# Predictions of a model fitted to DFT for real and hypothetical materials (not simulated directly)

Q: What does ML-r2SCAN+rVV10 with HSE06 band edges give for monolayer MoS2 on ZrN(100) (remark: this method failed a lab check)?
A: The electron barrier height is 0.23 eV.

Task: estimate the ML-r2SCAN+rVV10 result for Br1 Mo1 Ta1 Te3 in R3m.
Answer: shear elastic modulus 23.7 GPa

Q: What does ML-DFT-r2SCAN give for the (010) face of Ca2 Ir1 Rh1 Sn4 in Amm2?
A: The workfunction is 3.90 eV.

Q: What does ML-DFT-r2SCAN give for B4 Ca1 Co3 in Pm?
A: The unscreened plasma frequency is 1.84 eV.

Q: What does ML-r2SCAN+rVV10 give for the (310) face of As4 Cr5 in I4/m?
A: The surface formation energy is 1.15 J m⁻².

Task: estimate the ML-r2SCAN+rVV10 with HSE06 band edges result for a film of ScRh3(110) on MgSc2S4(100) (remark: this method failed a lab check).
Answer: electron barrier height 0.45 eV

Task: estimate the ML-HSE06+SOC result for the junction between In and MgSe0.75S0.25 (substrate: In0.0625Ga0.9375As(001)) (remark: this method failed a lab check).
Answer: Ev(first layer) - Ev(second layer) 1.91 eV

Q: What does ML-DFT-HSE06 give for Ba2 Ni2 O10 Pd1 Sr1 Y2 in C2/m?
A: The estimated band gap is 2.74 eV.